Estimates, from a fitted model

ML-estimated static dielectric constant
B3Ba4O10Y: 12
AlIS2: 6.2
Al0.96B0.04N: 9
RbH8CN4 (P4/n, No. 85): 5.1
NdZn4B3O10: 10
Li0.75Na0.25NbZnO4: 15
Sn0.85Ge0.15Se: 37
PbTi2CaO6: 410
Re3LaH6O15: 7.3
Tb5O10S2Cl3: 11
Ti0.2375Ca0.0125Zr0.25Hf0.25Sn0.25O2: 27
Mg0.8Be0.2O: 10
Pb0.4Ca0.276Ba0.024Sr0.3MoO4: 14
Nd0.88Gd0.12AlO3: 21
Zn2Ge: 22
RbHoMo2O8: 9